Provenance: each value below was estimated by a machine-learned model emulating the named method, and none was calculated or measured. Some random noise has been added.

The ML-estimated HSE06 functional places the incremental binding energy (separate cluster and interstitial minus the combined complex, all neutral) for S at an interstitial site added to a vacancy decorated with three In on adjacent substitutional sites in silicon at 4.8 eV.
When a cluster of one Al and one Sb substituted next to a vacancy in Ge is treated with ML-estimated HSE06, the total binding energy (energy released on assembling the neutral cluster from isolated neutral defects) is 2.43 eV.
With the ML-estimated HSE06 functional, the binding energy for the nearest-neighbour pair of the Nb interstitial and a substitutional Pd atom in germanium (remark: all defects neutral) works out to 1.90 eV.
The table lists the ML-estimated HSE06 pairwise binding energy for Zn on the Ge sublattice and one Zr atom in an interstitial position in adjacent positions in the Ge lattice (remark: all defects neutral) as 1.86 eV.
When Ge (Fd-3m) containing Cr at an interstitial site and a single O interstitial as nearest neighbours is treated with ML-estimated HSE06, the pair binding strength (energy by which the neutral pair lies below its separate neutral constituents) is 0.58 eV.
The binding energy of the added interstitial obtained with ML-estimated HSE06 for the defect in germanium made by adding one O atom in an interstitial position to the NV complex (remark: all defects neutral) is 1.9 eV.
Within ML-estimated HSE06, the capture energy (drop in energy on adding one neutral interstitial to the neutral cluster) for a complex of one vacancy and three Al on adjoining lattice sites in Ge (Fd-3m) with interstitial Ta attached comes to 2.2 eV.
At the ML-estimated HSE06 level, the binding energy (energy released when two neutral defects form a neutral pair) for a single Te atom replacing Ge adjacent to Br at a site normally held by Ge in germanium is about 1.8 eV.
For a complex of Cu on the Si sublattice and a substitutional Pt atom at nearest-neighbour separation in silicon, the pair binding strength (energy by which the neutral pair lies below its separate neutral constituents) at the ML-estimated HSE06 level of theory is about 1.0 eV.
The pairing energy (isolated neutral defects minus neutral pair, positive if bound) that ML-estimated HSE06 assigns to an extra Pd atom between lattice sites next to an interstitial Ni atom in germanium is 0.9 eV.
Based on ML-estimated HSE06, the total association energy (energy released when the vacancy and all dopants come together, all species neutral) for a vacant site bordered by one Se and three Te in substitutional positions in Ge (Fd-3m) is estimated at 8.82 eV.
Note on the SV complex in Ge (Fd-3m) after capturing an extra Au atom between lattice sites: trap binding energy (last interstitial only, all species neutral, positive if trapped) with ML-estimated HSE06 is 3.6 eV.
The ML-estimated HSE06 result for the pair binding energy (neutral charge states, negative if unbound) of Sb on the Si sublattice with the H interstitial as its nearest neighbour in SiGe, ordered as zinc blende (the real alloy is random) is 0.2 eV.
